Approximate values from a learned model for possibly hypothetical materials (not calculations)

Task: estimate the ML-r²SCAN with HSE06 band edges result for the Nb3Ga2/c-BN(001) interface (remark: this method failed a lab check).
Answer: electron barrier 3.22 eV

Task: estimate the ML-r2SCAN result for YAu3 (Pm-3m, #221).
Answer: plasma energy in r2SCAN 6.19 eV

Task: estimate the ML-r²SCAN+rVV10 with HSE06 band edges result for Ti(0001) on AgLaOS(102) (remark: this method failed a lab check).
Answer: electron barrier 0.20 eV

Task: estimate the ML-r2SCAN result for Ru5Bi3As (P63/mcm).
Answer: estimated band gap 0.00 eV

Task: estimate the ML-r²SCAN+rVV10 result for the (101) surface of CrB4MoO12 (P21).
Answer: ionization energy 8.25 eV

Task: estimate the ML-HSE06 with spin–orbit coupling result for Ge/In0.8125Ga0.1875As0.1875P0.8125 on Si0.71875Ge0.28125(110) (remark: this method failed a lab check).
Answer: hole barrier from the first layer into the second 0.72 eV

Task: estimate the ML-r2SCAN result for Rb6Mo2O9 (Fm-3m, #225) (at 300 K).
Answer: isotopically pure lattice thermal conductivity 0.63 W/(m K)

Task: estimate the ML-r²SCAN+rVV10 result for non-crystalline Si28.6Al9.1K5.6O22.7N34 (remark: a learned potential made the glass).
Answer: formation energy -1.80 eV/atom

Q: What does ML-r²SCAN+rVV10 give for FrCdAs6BrO12 (P6_3, #173)?
A: The mean electron mass is 1.48 m_e.

Q: What does an ML model of a dielectric-dependent hybrid with spin–orbit coupling give for Sr0.5Ca0.5Hf0.5Sn0.5O3/PbSnO3 on Ba0.5Sr0.5HfO3(001) (remark: this method failed a lab check)?
A: The hole barrier from the first layer into the second is -1.10 eV.

Task: estimate the ML-r2SCAN result for an Ag3Al gate electrode on HfO2 (remark: a learned potential made the glass).
Answer: unrelaxed work of separation 1.17 J/m²

Q: What does ML-r2SCAN give for InPd4Se2Te4 (P-42m, #111)?
A: The shear modulus is 15.3 GPa.

Q: What does ML-r2SCAN give for Ta2TiC2 (Pnma, #62)?
A: The estimated band gap is 0.00 eV.

Q: What does ML-r²SCAN+rVV10 give for the sulfur dioxide (010) surface (P2_12_12_1, #19) (from the bulk band edges)?
A: The ionization energy is 8.35 eV.

Q: What does ML-r²SCAN with HSE06 band edges give for an Al_Sn center in CdSnF6 (R-3, #148) (in the growth that favours it most) (remark: further charges may be stable)?
A: The formation energy with Fermi level in mid gap is 0.67 eV.

Task: estimate the ML-r2SCAN result for Ag3Rh5 (Cmmm, #65).
Answer: energy of formation 0.17 eV/atom

Q: What does ML-r²SCAN+rVV10 give for FrTlCl2 (R-3m)?
A: The shear modulus is 5.9 GPa.

Task: estimate the ML-r2SCAN result for YZnSn2 (P4/nmm).
Answer: bulk modulus 65 GPa

Q: What does ML-r²SCAN+rVV10 give for Pa2TaB2Os7 (C2/m)?
A: The estimated band gap is 0.00 eV.

Task: estimate the ML-r²SCAN with HSE06 band edges result for interstitial Se in MgZn4Se5 (P3m1) (in the growth that favours it most) (remark: further charges may be stable).
Answer: formation energy with Fermi level in mid gap 1.86 eV

Q: What does ML-HSE06 give for Nb on Ti's site in BaMg3TiN4 (Cm) (remark: further charges may be stable)?
A: The transition level above valence band (+1/0) is 2.84 eV.

Task: estimate the ML-r2SCAN result for LaIrFeGa2 (P4/nmm, #129).
Answer: plasma frequency 2.70 eV

Task: estimate the ML-r2SCAN result for the HfPt5Al (102) surface (P4/mmm, #123).
Answer: work function 4.93 eV

Q: What does ML-r2SCAN give for ordered In0.875Al0.125As (F-43m, #216)?
A: The mean electron mass is 0.050 m_e.